junction between GaAsP (P content 50%) and InAlAs (In content 25%) (substrate: CdSe(110))
functional: ML-HSE06+SOC
remark: this method failed a lab check
conduction-band edge of the second layer above that of the first layer: 0.57 eV

U-Al compound U₇Al₁₂ [R3̄]
functional: ML-r²SCAN+U
bulk modulus: 77 GPa

monolayer GeS on Ni(111)
functional: ML-r²SCAN+rVV10
unrelaxed W_sep: 2.14 J/m2

Sr4TiN4 [P-1], neutral N vacancy, N-rich
functional: ML-r2SCAN
ΔEf: 2.89 eV

Li₆Ca₅Cu₄N₅ (lithium calcium copper nitride) [Immm]
functional: ML-r2SCAN
room-temperature resistivity: 16.5 μΩ-cm

InTe(111) on top of SrCuAs(0001)
functional: ML-r²SCAN+rVV10 with HSE06 band edges
remark: this method failed a lab check
Schottky barrier Φn: 0.79 eV

Cs₂MgCd₂Te₄ (cesium magnesium cadmium telluride) [Ibam], (010) surface
functional: ML-r²SCAN+rVV10
E_vac − E_VBM: 3.85 eV

NaAsF₆ (sodium hexafluoroarsenate) [R3̄]
functional: ML-r2SCAN
electron band mass: 0.91 m_e

Ru(0001) on top of CaSb₂O₆(112̄0)
functional: ML-r²SCAN+rVV10 with HSE06 band edges
remark: this method failed a lab check
Schottky barrier Φn: 1.09 eV

KCs₂BiBr₆ (potassium cesium bismuth bromide) [R3]
functional: ML-r²SCAN+rVV10
electron band mass: 1.59 m_e

Li₂ZnSnS₄ (lithium zinc tin sulfide) [P1̄], Liᵢ center
functional: ML-r²SCAN with HSE06 band edges
remark: further charges may be stable
(1+/0) CTL above the VBM: 2.89 eV

HfSe3 [P21/m]
functional: ML-r²SCAN+rVV10
electron band mass: 0.37 m_e

CuBeSe₂ (copper beryllium selenide) [I4̄2d]
functional: ML-r2SCAN
formation enthalpy: -0.47 eV per atom

Ag₂CaSnOTe₃ [Pc]
functional: ML-r²SCAN+rVV10
shear modulus: 13.2 GPa

Y₄Zr₂₁Si₁₄C₇ [Cm]
functional: ML-r²SCAN, from the Fermi surface
directionally averaged Drude plasma energy: 1.97 eV

Be in the Mo matrix (T = 600 K)
functional: ML-r2SCAN
free energy of grain boundary segregation: -1.36 eV